{"formula": "Si0.09375Ge0.90625/In0.1875Al0.8125As0.3125P0.6875 on a (110) AlAs0.25P0.75 substrate", "xc": "ML-HSE06 with spin–orbit coupling", "remark": "this method failed a lab check", "valence band offset (Si0.09375Ge0.90625 relative to In0.1875Al0.8125As0.3125P0.6875) [eV]": 1.40}